Output of a DFT surrogate for known or invented materials

With ML-r2SCAN, we obtain for Ba₄NiSn₃O₁₂ [Im3̄m, No. 229] a bulk modulus of 142 GPa.
With ML-r2SCAN, we obtain for Y₂CoPTe [P6₃/mmc, No. 194] a bulk modulus of 88 GPa.
With ML-r2SCAN, we obtain for WNi₄Ru [Cmmm, No. 65] a bulk modulus of 263 GPa.
Calculations on Ba₇La₉GeAsO₂₁ [R3̄, No. 148] with ML-r2SCAN yield a bulk modulus of 90 GPa.
With ML-r2SCAN, we obtain for AlV25Ga8 [Cm] a bulk modulus of 142 GPa.
Calculations on In₃SbSe₆ [P2₁/m, No. 11] with ML-r²SCAN+rVV10 yield a bulk modulus of 29 GPa.
With ML-r2SCAN, we obtain for SrCaY2Ru2Pt3 [R3m] a bulk modulus of 105 GPa.
Calculations on Ca₂Au₄Zn₃Al [P4̄m2, No. 115] with ML-r2SCAN yield a bulk modulus of 82 GPa.
With ML-r²SCAN+rVV10, we obtain for Ba₂Zr₃Se₈ [C2/m, No. 12] a bulk modulus of 44 GPa.
With ML-r2SCAN, we obtain for LiCuGa₂S₄ [I4̄, No. 82] a bulk modulus of 66 GPa.
With ML-r2SCAN, we obtain for Zr₂Co₅Ir₆Rh₇ [P4/mmm, No. 123] a bulk modulus of 256 GPa.
Calculations on CaRu₂GeBi [Cmcm, No. 63] with ML-r2SCAN yield a bulk modulus of 101 GPa.
Calculations on Y₄AlSiO₈N [P1̄, No. 2] with ML-r2SCAN yield a bulk modulus of 145 GPa.
Calculations on YMnO₂(BO₃) [P2₁2₁2₁, No. 19] with ML-r²SCAN+U yield a bulk modulus of 168 GPa.
Calculations on Rb₂IrCu₃In₂ [P3m1, No. 156] with ML-r2SCAN yield a bulk modulus of 29 GPa.
Calculations on Mg₂HfCu₂ [I4/mmm, No. 139] with ML-r2SCAN yield a bulk modulus of 78 GPa.